HfCoN<sub>3</sub> in C2/m, #12
functional: ML-r²SCAN with spin–orbit coupling
SOC-induced valence-band spin splitting: 0.0 meV

Cs<sub>2</sub>HfI<sub>2</sub>Cl<sub>4</sub> in C2/m, #12
functional: ML-r²SCAN with spin–orbit coupling
SOC-induced valence-band spin splitting: 0.0 meV

Sr8Po4SeS3 in Imm2
functional: ML-r²SCAN with spin–orbit coupling
SOC-induced valence-band spin splitting: 0.0 meV

C<sub>6</sub>H<sub>7</sub>N<sub>3</sub>S<sub>2</sub> in P2<sub>1</sub>/c, #14
functional: ML-r²SCAN with spin–orbit coupling
SOC-induced valence-band spin splitting: 0.0 meV

Cs<sub>2</sub>BeSiO<sub>4</sub> in Cmc2<sub>1</sub>, #36
functional: ML-r²SCAN with spin–orbit coupling
SOC-induced valence-band spin splitting: 0.4 meV

CaMnF<sub>6</sub> in R-3, #148
functional: ML-r²SCAN with spin–orbit coupling
SOC-induced valence-band spin splitting: 0.0 meV

TaP4Te4Br5 in P-1
functional: ML-r²SCAN with spin–orbit coupling
SOC-induced valence-band spin splitting: 0.0 meV

AgAsThO<sub>5</sub> in C2/c, #15
functional: ML-r²SCAN with spin–orbit coupling
SOC-induced valence-band spin splitting: 0.0 meV

Ba5As2O2 in P4/mmm
functional: ML-r²SCAN with spin–orbit coupling
SOC-induced valence-band spin splitting: 0.0 meV

Na<sub>3</sub>K<sub>3</sub>SrI<sub>8</sub> in R-3m, #166
functional: ML-r²SCAN with spin–orbit coupling
SOC-induced valence-band spin splitting: 0.0 meV

LaNbO<sub>4</sub> in C2/m, #12
functional: ML-r²SCAN with spin–orbit coupling
SOC-induced valence-band spin splitting: 0.0 meV

CsLa2B7H28 in P-1
functional: ML-r²SCAN with spin–orbit coupling
SOC-induced valence-band spin splitting: 0.0 meV

RbBBr3 in Pnnm
functional: ML-r²SCAN with spin–orbit coupling
SOC-induced valence-band spin splitting: 0.0 meV

AsOF in P2<sub>1</sub>/m, #11
functional: ML-r²SCAN with spin–orbit coupling
SOC-induced valence-band spin splitting: 0.0 meV

Na<sub>2</sub>HfSe<sub>3</sub> in C2/m, #12
functional: ML-r²SCAN with spin–orbit coupling
SOC-induced valence-band spin splitting: 0.0 meV

Ba<sub>5</sub>NaTe<sub>2</sub>I<sub>4</sub>Br<sub>3</sub> in P1, #1
functional: ML-r²SCAN with spin–orbit coupling
SOC-induced valence-band spin splitting: 0.1 meV

Cs2Ba2Ca3Bi2Sb2 in I-42d
functional: ML-r²SCAN with spin–orbit coupling
SOC-induced valence-band spin splitting: 0.1 meV

Rb<sub>2</sub>NaGe<sub>2</sub>Cl<sub>11</sub> in R3m, #160
functional: ML-r²SCAN with spin–orbit coupling
SOC-induced valence-band spin splitting: 0.0 meV

La<sub>2</sub>MgPtO<sub>6</sub> in R3, #146
functional: ML-r²SCAN with spin–orbit coupling
SOC-induced valence-band spin splitting: 21.1 meV

Na(NH<sub>3</sub>)<sub>2</sub>Br in C2/c, #15
functional: ML-r²SCAN with spin–orbit coupling
SOC-induced valence-band spin splitting: 0.0 meV

SnMo<sub>2</sub>O<sub>8</sub> in P-31c, #163
functional: ML-r²SCAN with spin–orbit coupling
SOC-induced valence-band spin splitting: 0.0 meV

La<sub>2</sub>Mo<sub>3</sub>O<sub>12</sub> in Pbcn, #60
functional: ML-r²SCAN with spin–orbit coupling
SOC-induced valence-band spin splitting: 0.0 meV

Cs<sub>2</sub>Ag<sub>2</sub>ZrSe<sub>2</sub>S<sub>2</sub> in C2, #5
functional: ML-r²SCAN with spin–orbit coupling
SOC-induced valence-band spin splitting: 15.2 meV

As<sub>2</sub>OTe<sub>2</sub> in C2/m, #12
functional: ML-r²SCAN with spin–orbit coupling
SOC-induced valence-band spin splitting: 0.0 meV

K4Mg3Br10 in I4/mmm
functional: ML-r²SCAN with spin–orbit coupling
SOC-induced valence-band spin splitting: 0.0 meV

Cd3NF3 in Pm-3m
functional: ML-r²SCAN with spin–orbit coupling
SOC-induced valence-band spin splitting: 0.0 meV

C<sub>20</sub>H<sub>14</sub>Br<sub>2</sub> in P2<sub>1</sub>/c, #14
functional: ML-r²SCAN with spin–orbit coupling
SOC-induced valence-band spin splitting: 0.0 meV

C<sub>12</sub>H<sub>14</sub>N<sub>2</sub>O<sub>3</sub>S<sub>3</sub> in P-1, #2
functional: ML-r²SCAN with spin–orbit coupling
SOC-induced valence-band spin splitting: 0.0 meV

Ge<sub>12</sub>H<sub>15</sub>CBr<sub>3</sub>O<sub>2</sub> in Pbcn, #60
functional: ML-r²SCAN with spin–orbit coupling
SOC-induced valence-band spin splitting: 0.0 meV

CaMg3Te4 in Cmmm
functional: ML-r²SCAN with spin–orbit coupling
SOC-induced valence-band spin splitting: 0.0 meV

NaBe<sub>2</sub>NBr<sub>2</sub> in Pna2<sub>1</sub>, #33
functional: ML-r²SCAN with spin–orbit coupling
SOC-induced valence-band spin splitting: 0.2 meV

KBr<sub>7</sub> in I-4, #82
functional: ML-r²SCAN with spin–orbit coupling
SOC-induced valence-band spin splitting: 12.2 meV